A fitted model's guesses for possibly hypothetical materials (not first-principles results):

Compound; Symmetry; Functional; Remark; Result
TiNiTl₂O₆; R3; ML-r2SCAN+U; -; hole effective mass 3.7 m_e
glassy Fe₀.₈₁Ga₀.₁₁B₀.₀₈; -; ML-r2SCAN meta-GGA; "a learned potential made the glass; the modulus is about 15% above a fully relaxed glass's"; Young's modulus 139 GPa